Crystal  Symmetry  Case  Theory  Remark  Result
Mg8ZnN6  P63/mcm  Ag on Mg's site  an ML model of the study of a defect (r2SCAN, against HSE06's band edges)  further charges may be stable  energy of formation of the defect with the Fermi energy at the gap centre, in the growth limit that favours it 3.04 eV
In  I4/mmm  dilute Cu solute  ML-r²SCAN  -  enthalpy of solution from the pure element 0.77 eV
(010) C12H18O2S surface  C2, monoclinic  from the bulk band edges  ML-r²SCAN  -  ionization energy 5.28 eV
tetragonal FeF2(101) grown on cubic Si(111), coincidence cell 2  -  -  ML-r2SCAN+rVV10 with HSE06 band edges  -  hole barrier from FeF2 into Si -1.32 eV
In7Sn4Bi  C2/m, monoclinic  -  ML-r²SCAN  -  estimated E_gap 0.00 eV
rubidium perchlorate  I41/amd, tetragonal  neutral O vacancy (V_O), O-rich  ML-r²SCAN  -  defect formation enthalpy ΔHf 1.33 eV
Ca9V2As4O24  P2, monoclinic  -  ML-r²SCAN  -  electronic dielectric permittivity εel (r2SCAN meta-GGA) 3.60
amorphous Sb57Mg34As9 oxide  -  -  ML-r2SCAN+rVV10  a learned potential made the glass  Young modulus 98 GPa
Zr6Zn6IrPd2Ru3  P21/c, monoclinic  -  ML-PBEsol  -  bulk modulus 154 GPa
Ti3Sn/a-HfO2 interface  -  -  ML-r²SCAN  a learned potential made the glass; this method failed a lab check  WF_eff 3.61 eV
ZnO(000-1) with an YGe overlayer  -  -  ML-r²SCAN  -  γ_int -4.88 J/m2
K3Li2V2HO8  Pmmm, orthorhombic  -  ML-r²SCAN  -  high-frequency dielectric constant 2.76
(114) Sr2Pt4CuAl3 surface  P-4m2, tetragonal  -  ML-r²SCAN  -  surface energy 1.11 J/m2
Ga8Sn28C3N11O21  P4/mmm  -  ML-PBEsol  -  resistivity ρ at 300 K 41.9 μΩ·cm
Sc2TiCrPd  P4/mmm, tetragonal  -  ML-r²SCAN  -  ΔEf -0.24 eV per atom
YPtAu2  Pmmn, orthorhombic  Au–Y antisite pair, charge: 0  ML-r²SCAN  -  energy cost of swapping two nearby atoms 1.93 eV
(013) ZrRh2 surface  Immm, orthorhombic  -  ML-r2SCAN+rVV10  -  surface energy 2.42 J/m2
amorphous hafnium lanthanum silicon oxynitride (Hf0.58La0.3Si0.12O0.366N0.989)  -  -  ML-r²SCAN  a learned potential made the glass  DC dielectric constant 24.2
(114) Y2Pt2Si surface  Immm, orthorhombic  -  ML-r²SCAN  -  surface energy 1.30 J/m2
Al on O-terminated diamond(110)  -  -  ML-r²SCAN  -  γ_int -4.68 J/m2
PaTaAl6O14  Pbcm, orthorhombic  -  ML-HSE06  -  high-frequency dielectric constant 3.52
α-cristobalite-structured SiO2(001)/Ru(0001) interface  -  -  ML-r2SCAN+rVV10  this method failed a lab check  interfacial work of separation 2.26 J/m2
IrTe2 on Ge(001)  -  -  ML-r²SCAN  -  γ_int 0.61 J/m2
Pr7NdSi4Rh12  P4mm  -  ML-r²SCAN  without LO-TO splitting  maximum zone-center phonon frequency (no LO-TO splitting) 346 cm^-1